- Mn<sub>4</sub>CuTi<sub>2</sub> (Cmcm, no. 63): ML-DFT (r2SCAN) bulk resistivity at room temperature 57 μΩ cm
- NiSi<sub>2</sub>(111)/1L-SnSe junction: ML-r2SCAN+rVV10 with HSE06 band edges (remark: this method failed a lab check) n-SBH 0.82 eV
- BiRu<sub>6</sub>Y<sub>12</sub> (Im-3, no. 204), (110) surface plane: ML-DFT (r2SCAN) adsorption energy E<sub>ads</sub> of H at the r2SCAN level -1.10 eV
- amorphous Sn48Mg24Zn18Al10 oxide: ML-r2SCAN+rVV10 (remark: a learned potential made the glass) formation energy E<sub>f</sub> -2.11 eV per atom
- SnY<sub>4</sub>Te<sub>5</sub> (C2/m, no. 12): ML-r2SCAN+rVV10 plasma energy ħω_p 2.52 eV
- Cs<sub>8</sub>I<sub>3</sub>Br<sub>5</sub> (R-3m, no. 166), (0001) surface plane: ML-r2SCAN+rVV10 surface formation energy 0.18 J/m²
- Rh<sub>2</sub>RuTm (Fm-3m, no. 225): ML-DFT (r2SCAN) E<sub>f</sub> -0.36 eV per atom
- bilayer of PdI2O6: ML-r2SCAN+rVV10 (remark: this method failed a lab check) work of adhesion (W<sub>ad</sub>) 0.803 J/m²
- a-Hf<sub>0.62</sub>Ge<sub>0.38</sub>O<sub>2</sub>: ML-r2SCAN+rVV10 (remark: a learned potential made the glass) Young's modulus 113 GPa
- Pm-3m LaAlO3(110) on Fm-3m ZrN(100): ML-r2SCAN+rVV10 (remark: this method failed a lab check) ideal work of separation (W<sub>sep</sub>) 1.61 J/m²
- cubic SrS(100)/hexagonal Ti(0001) stack: ML-r2SCAN+rVV10 (remark: this method failed a lab check) ideal work of separation (W<sub>sep</sub>) 1.52 J/m²
- BaAl<sub>2</sub>P<sub>4</sub>O<sub>14</sub> (P-1, no. 2), (110) surface plane, from the bulk band edges: ML-hybrid DFT (HSE06) IP 8.90 eV
- amorphous SiO<sub>2</sub>/HfO<sub>2</sub> with a mixed-oxide dipole layer (50% Al, 50% Ho): ML-DFT (r2SCAN) (remark: a learned potential made the glass; this method failed a lab check; the HfO2 is largely crystalline) ΔV<sub>T</sub> -0.152 V
- double-layer ZnC<sub>4</sub>N<sub>2</sub>H<sub>4</sub>Cl<sub>2</sub>: ML-r2SCAN+rVV10 (remark: this method failed a lab check) work of adhesion (W<sub>ad</sub>) 0.291 J/m²
- Si<sub>1−x</sub>Ge<sub>x</sub> (x = 0.1875)/Si<sub>1−x</sub>Ge<sub>x</sub> (x = 0.59375) heterojunction, coherently strained to (001)-oriented Si<sub>0.375</sub>Ge<sub>0.625</sub>: ML-HSE06 with spin–orbit coupling (remark: this method failed a lab check) valence band discontinuity ΔE<sub>v</sub> (positive if higher in the first layer) -0.22 eV
- AlAs<sub>1−x</sub>P<sub>x</sub> (x = 0.8125)/Al<sub>0.9375</sub>Ga<sub>0.0625</sub>As<sub>0.125</sub>P<sub>0.875</sub> heterojunction, coherently strained to (001)-oriented GaP: ML-HSE06 with spin–orbit coupling (remark: this method failed a lab check) valence band discontinuity ΔE<sub>v</sub> (positive if higher in the first layer) 0.02 eV
- amorphous SiO2/HfO2 with an oxide layer of 75% Ti and 25% Ca: ML-DFT (r2SCAN) (remark: a learned potential made the glass; this method failed a lab check; the HfO2 is largely crystalline) ΔV<sub>T</sub> -0.266 V
- Al<sub>7</sub>Zn<sub>5</sub>La (C2/c, no. 15): ML-PBEsol with spin–orbit coupling bulk resistivity at room temperature 17.1 μΩ cm
- a-Se<sub>83</sub>Sb<sub>11</sub>Ge<sub>6</sub>: ML-r2SCAN+rVV10 (remark: a learned potential made the glass) formation energy E<sub>f</sub> -0.02 eV per atom
- Au(111)/1L-PdSe<sub>2</sub> junction: ML-r2SCAN+rVV10 with HSE06 band edges (remark: this method failed a lab check) n-SBH 0.87 eV
- MoNi<sub>2</sub>La<sub>3</sub>Sb<sub>3</sub> (I-4m2, no. 119): ML-DFT (r2SCAN) B<sub>0</sub> 80 GPa
- TiHo<sub>2</sub>Ge<sub>3</sub>As<sub>3</sub> (P4/nmm, no. 129): ML-DFT (r2SCAN) shear modulus G 61 GPa
- Er<sub>3</sub>CaTe<sub>2</sub>C<sub>4</sub> (Amm2, no. 38), (211) surface plane: ML-DFT (r2SCAN) surface formation energy 0.75 J/m²
- AlNaTe<sub>2</sub> (C2, no. 5), (100) surface plane, from the bulk band edges: ML-DFT (r2SCAN) IP 5.65 eV